Estimated by a model fitted to DFT

* SrZrO₃(110) [Pm3̄m]/Ca₂Nb₂O₇(110) [Fd3̄m]: ML-estimated r2SCAN+rVV10 interface separation energy 1.22 J m⁻²
* LaPd₃(100) [Pm3̄m]/Hf₂S(0001) [P6₃/mmc]: ML-estimated r2SCAN+rVV10 interface separation energy 4.68 J m⁻²
* Ta₂AlC(0001) [P6₃/mmc]/TaN(101̄1) [P6̄m2]: ML-estimated r2SCAN+rVV10 interface separation energy 5.15 J m⁻²
* P42/mnm RuO2(100) on P213 CoSi(110): ML-estimated r2SCAN+rVV10 interface separation energy 3.44 J m⁻²
* P21/m ZrTe3(001) on Fm-3m ScN(100): ML-estimated r2SCAN+rVV10 (remark: this method failed a lab check: work of separation) interface separation energy 0.56 J m⁻²
* P63/mmc Sr(0001) on P-3m1 Co2AlSi2(0001): ML-estimated r2SCAN+rVV10 interface separation energy 2.14 J m⁻²
* NbGe₂(101̄0) [P6₂22]/Nb₃B₄(101) [Immm]: ML-estimated r2SCAN+rVV10 interface separation energy 3.88 J m⁻²
* Nb(111) [Im3̄m]/TiIr₃(110) [Pm3̄m]: ML-estimated r2SCAN+rVV10 interface separation energy 6.29 J m⁻²
* Au(111) [Fm3̄m]/Ni₃C(011̄2) [R3̄c]: ML-estimated r2SCAN+rVV10 interface separation energy 3.35 J m⁻²
* YbSi₂(101̄1) [P6/mmm]/CoSi₂(111) [Fm3̄m]: ML-estimated r2SCAN+rVV10 interface separation energy 2.01 J m⁻²
* Au(100) [Fm3̄m]/AlO₂H(100) [Pnma]: ML-estimated r2SCAN+rVV10 (remark: this method failed a lab check: work of separation) interface separation energy 0.38 J m⁻²
* Ta₄AlC₃(0001) [P6₃/mmc]/TaO₂(110) [P4₂/mnm]: ML-estimated r2SCAN+rVV10 interface separation energy 2.89 J m⁻²